Estimates for ideal, clean interfaces

[ML-predicted r²SCAN+rVV10] ZnAl2O4 (110)/NaBr (110) interface: work per unit area to separate the interface into two free surfaces = 0.7 J m-2
[ML-predicted r²SCAN+rVV10] Pm-3m SmRh(110) on P63/mmc YSF(0001) (remark: this method failed a lab check: work of separation): work per unit area to separate the interface into two free surfaces = 1.2 J m-2